ML-r2SCAN+rVV10 with HSE06 band edges gives R-3m RbHoO2(10-11) on Ia-3 Sc2O3(100), fit 2 (remark: 4f levels left out) a VBO (film relative to the substrate) of 0.3 eV.
ML-r2SCAN+rVV10 with HSE06 band edges predicts that I-42m Zr3GeO8(101) on Fd-3m MgAl2O4(111), fit 3 has a VBO (film relative to the substrate) of -0.1 eV.